Surrogate-model predictions

crystal; symmetry; system; method; remark; result
bulk 2H-WSe2; -; interstitial Cr in the first coordination shell of the Nb-on-W substitution; surrogate HSE06; shallow levels aren't counted; +1/0 ionization level above the VBM 1.25 eV
InGaZnO4; P2/m; Cd_Zn-Re_Ga complex, an ordered alloy; ML-predicted HSE06; shallow levels aren't counted; transition level above valence band (+4/+3) 1.25 eV
zinc-blende ZnTe; -; one Cl atom in place of a host Te atom and a single Cr interstitial side by side; ML-HSE06; shallow levels aren't counted; position of the +1/-1 level above the VBM 1.73 eV
bulk hexagonal BN; -; nearest-neighbour pair of Zr occupying one B site and the C interstitial; surrogate HSE06; shallow levels aren't counted; +2/+1 charge-state transition energy above the VBM 0.66 eV
wurtzite BeO; -; nearest-neighbour configuration of Ca substituting for Be and Hf occupying one Be site; ML-HSE06; shallow levels aren't counted; thermodynamic +2/+1 level above the valence band 6.43 eV
HfSiO4; I41/amd; one N atom in place of a host O atom as a nearest neighbour of the Ni_Si substitutional defect; ML-predicted HSE06; shallow levels aren't counted; thermodynamic charge transition level (+4/+3) from the valence band 0.84 eV
polar orthorhombic HfO2; -; tantalum replacing a hafnium atom paired with a potassium atom at an interstitial site; ML-HSE06; shallow levels aren't counted; ε(+2/+1) − E_V 4.45 eV
beta-Ga2O3; C2/m; Ca_Ga substitutional defect adjacent to a single Te atom replacing O; surrogate HSE06; shallow levels aren't counted; position of the +3/+1 level above the VBM 1.34 eV
bixbyite In2O3; -; S on O's site next to Zn on In's site; surrogate HSE06; shallow levels aren't counted; position of the +5/+3 level above the VBM 1.19 eV
cubic Y2O3; Ia-3; Si atom occupying an Y site beside Ni in place of one Y atom; ML-HSE06; shallow levels aren't counted; +3/+2 ionization level above the VBM 0.29 eV
zinc-blende GaAs; -; nearest-neighbour pair of As substituting for Ga and an extra Li atom between lattice sites; surrogate HSE06; shallow levels aren't counted; +3/+2 ionization level above the VBM 0.08 eV
zinc-blende GaP; F-43m; Br_P-Si_Ga complex; ML-predicted HSE06; shallow levels aren't counted; transition level above valence band (+1/-1) 2.11 eV
α-quartz SiO2; -; substitutional N on the O site next to substitutional Al on the Si site; ML-predicted HSE06; shallow levels aren't counted; location of ε(-1/-2) above the valence band edge 5.37 eV
3C-SiC; -; H_i interstitial beside Zn on the Si site; estimated HSE06; shallow levels aren't counted; transition level above valence band (0/-1) 0.46 eV
rutile TiO2; -; Sn on the Ti sublattice paired with In substituting for Ti at nearest-neighbour distance; estimated HSE06; shallow levels aren't counted; position of the +1/0 level above the VBM 0.3 eV
beta-Si3N4; P63/m; O_N-Re_Si complex; estimated HSE06; shallow levels aren't counted; ε(0/-1) above the valence band maximum 3.84 eV
monoclinic ZrO2; -; single Na atom replacing Zr and Nb at a site normally held by Zr side by side; estimated HSE06; shallow levels aren't counted; ε(-2/-3) − E_V 4.46 eV
hexagonal La2O3; -; N on O's site next to interstitial Fe; ML-HSE06; shallow levels aren't counted; energy of the 0/-1 transition above the valence band top 3.72 eV
cuprite (Cu2O); -; Cl_O substitutional defect next to the Sc-on-Cu substitution; ML-predicted HSE06; shallow levels aren't counted; position of the +1/0 level above the VBM 1.41 eV
wurtzite GaN; -; As_N substitution next to an Y_Ga substitution; ML-predicted HSE06; shallow levels aren't counted; location of ε(+1/0) above the valence band edge 0.62 eV
HfZrO4; Pc; Li on the Zr site beside a Ga atom occupying a Hf site, an ordered alloy; surrogate HSE06; shallow levels aren't counted; transition level above valence band (0/-1) 1.15 eV
silicon; -; Ni atom at an interstitial site beside Pd at a Si site; ML-predicted HSE06; shallow levels aren't counted; location of ε(0/-1) above the valence band edge 0.83 eV
θ-Al2O3; -; Ga at a site normally held by Al as a nearest neighbour of one Co atom in an interstitial position; estimated HSE06; shallow levels aren't counted; +1/0 level relative to the VBM 5.32 eV
cubic diamond (C); -; Cr_i-Mn_i pair; ML-predicted HSE06; shallow levels aren't counted; transition level above valence band (+2/+1) 2.1 eV
ceria (CeO2); Fm-3m; single H interstitial in the first coordination shell of the O monovacancy; ML-predicted HSE06; shallow levels aren't counted; thermodynamic charge transition level (+3/+1) from the valence band 2.19 eV
fluorite CaF2; -; Se_F substitutional defect directly beside one C atom in place of a host Ca atom; ML-HSE06; shallow levels aren't counted; thermodynamic charge transition level (-3/-4) from the valence band 8.47 eV
zinc-blende CdTe; -; substitutional Ta on the Cd site directly beside an extra Mn atom between lattice sites; estimated HSE06; shallow levels aren't counted; (+2/+1) level measured from the valence band maximum 0.94 eV
quartz-type GeO2; -; Ga on O's site next to In on Ge's site; ML-predicted HSE06; shallow levels aren't counted; (-1/-2) level measured from the valence band maximum 5.04 eV
bixbyite Sc2O3; -; single Zr atom replacing Sc in the first coordination shell of one C atom in place of a host O atom; estimated HSE06; shallow levels aren't counted; ε(+1/0) above the valence band maximum 2.89 eV
zinc-blende ZnS; -; vacant S site with O on the S sublattice as its nearest neighbour; ML-predicted HSE06; shallow levels aren't counted; transition level above valence band (0/-1) 3.06 eV
diamond-cubic Ge; -; Pt_Ge substitution next to a Cu_i interstitial; surrogate HSE06; shallow levels aren't counted; energy of the 0/-1 transition above the valence band top 0.45 eV
wurtzite AlN; -; Ni_Al-N_i pair; ML-HSE06; shallow levels aren't counted; thermodynamic -1/-2 level above the valence band 3.46 eV